| crystal | symmetry | case | theory | remark | ionization potential [eV] |
|---|---|---|---|---|---|
| CuGePSe | #29 | (0 1 1) slab, from the bulk band edges | ML-DFT-r2SCAN | - | 4.87 |
| alpha-Zr$_2$N$_2$S | - | (01-11) slab, from the bulk band edges | ML-DFT-HSE06 | - | 5.45 |
| ordered Ba$_{0.25}$Ca$_{0.75}$PtWO$_6$ | #149 | (11-20) slab, from the bulk band edges | ML-DFT-r2SCAN | - | 6.63 |
| Mg2Sn3O8 | C2/m | (100) surface, from the bulk band edges | ML-DFT-HSE06 | - | 7.23 |
| Cu$_4$Mn$_3$O$_{10}$ | #64 | (0 1 0) slab, from the bulk band edges | ML-r2SCAN+U | - | 6.38 |
| SrSn(PO$_4$)$_2$ | #12 | (1 0 -1) slab, from the bulk band edges | ML-DFT-r2SCAN | - | 8.23 |
| ordered Ga$_2$Te$_{1.2}$S$_{1.8}$ | #8 | (1 0 0) slab, from the bulk band edges | ML-DFT-r2SCAN | - | 5.76 |
| Na$_3$MnVF$_7$ | #5 | (0 0 1) slab, from the bulk band edges | ML-r2SCAN+U | - | 3.37 |
| Sr$_8$PtPb$_2$O$_{14}$ | #5 | (1 0 0) slab, from the bulk band edges | ML-DFT-r2SCAN | - | 3.68 |
| Sm$_2$Hf$_2$O$_7$ pyrochlore | - | (3 1 1) slab, from the bulk band edges | ML-DFT-r2SCAN | 4f levels left out | 5.44 |
| K2LiBS3 | C2 | (40-1) surface, from the bulk band edges | ML-DFT-HSE06 | - | 5.07 |
| C$_{10}$H$_{13}$NO | #4 | (1 0 0) slab, from the bulk band edges | ML-DFT-HSE06 | - | 5.67 |
| Ca$_2$Ge | #62 | (1 0 0) slab, from the bulk band edges | ML-DFT-HSE06 | - | 2.43 |
| Ba$_2$GeTe$_2$Se$_2$ | #11 | (1 2 -2) slab, from the bulk band edges | ML-r2SCAN+rVV10 | - | 4.34 |
| SrNdCuS$_3$ | #62 | (0 1 1) slab, from the bulk band edges | ML-DFT-r2SCAN | 4f levels left out | 5.48 |
| ordered Cd$_{0.5}$Zn$_{0.5}$O | #122 | (1 0 5) slab, from the bulk band edges | ML-DFT-HSE06 | - | 6.53 |
| Rb$_2$CS$_3$ | #15 | (1 0 0) slab, from the bulk band edges | ML-r2SCAN+rVV10 | - | 4.29 |
| SrCdH$_4$ | #63 | (1 0 0) slab, from the bulk band edges | ML-DFT-r2SCAN | - | 5.08 |
| C$_8$HKN$_4$O$_2$ | #14 | (1 0 1) slab, from the bulk band edges | ML-DFT-HSE06 | - | 6.61 |
| CsCdPuS$_3$ | #63 | (1 3 0) slab, from the bulk band edges | ML-r2SCAN+rVV10 | - | 3.91 |
| Ca$_5$As$_3$H | #193 | (10-11) slab, from the bulk band edges | ML-DFT-HSE06 | - | 3.10 |
| YF$_3$ | #176 | (10-10) slab, from the bulk band edges | ML-DFT-HSE06 | - | 10.70 |
| KAgZrSeS2 | P21/m | (210) surface, from the bulk band edges | ML-DFT-HSE06 | - | 4.98 |
| Cs$_2$PdCl$_6$ | #225 | (1 1 1) slab, from the bulk band edges | ML-r2SCAN+rVV10 | - | 6.97 |